Estimated by a model fitted to DFT

estimated HSE06 run on 4H-SiC, germanium in place of one silicon atom paired with interstitial lithium (remark: shallow levels aren't counted) finished: ε(+1/-1) − E_V = 3.13 eV
estimated HSE06 run on monoclinic ZrO2 (P21/c), substitutional sodium on the zirconium sublattice next to silicon on the zirconium site finished: binding energy of the complex formed via Na_Zr(-3) + Si_Zr(0) → Na_Zr–Si_Zr(-3) = 0.92 eV
surrogate HSE06 run on monoclinic HfO2 (P21/c), complex of a single W atom replacing Hf and one P atom in place of a host O atom at nearest-neighbour separation (remark: shallow levels aren't counted) finished: +5/+1 ionization level above the VBM = 1.82 eV
estimated HSE06 run on α-Al2O3, one Ti atom in place of a host Al atom immediately neighbouring an interstitial Mn atom finished: binding energy for Ti_Al(-1) + Mn_i(0) → Ti_Al–Mn_i(-1) = 1.02 eV